Values estimated by a neural network for real and hypothetical materials:

When Pd2MnSi (Cmcm) is calculated with ML-DFT-r2SCAN, the B0 is 152 GPa. We ran ML-DFT-r2SCAN on GdB₆ on a 3C-SiC(001) substrate and found that its interfacial energy σ is 2.07 J/m^2. When Cs₃Nd(AsO₄)₂ (Pc) is calculated with ML-DFT-HSE06 (remark: 4f levels left out), the predicted band gap is 5.74 eV. We ran ML-DFT-HSE06 on the (112) surface of AgInS2 (P-4m2) (from the bulk band edges) and found that its valence band maximum below the vacuum level is 6.27 eV.